{"formula": "B11 H17 N1 O2", "sg": "No. 4", "xc": "ML-r2SCAN+rVV10", "B0 [GPa]": 11.1}
{"formula": "Se50Sb22Si20Te8 glass", "xc": "ML-r2SCAN+D3", "remark": "a learned potential made the glass", "E_form [eV atom⁻¹]": -0.24}